Surrogate-model predictions

With ML-DFT-HSE06, we obtain for a Ca substitutional on In next to a Be substitutional on In in bixbyite indium sesquioxide an association energy (Be_In¹⁻ + Ca_In¹⁻ → (Be_In–Ca_In)²⁻, isolated defects minus complex) of -0.19 eV.
With ML-estimated DFT-HSE06, we obtain for P on Si's site next to S on Si's site in 3C-SiC [F-43m] an association energy (neutral defects, isolated defects minus complex) of 0.35 eV.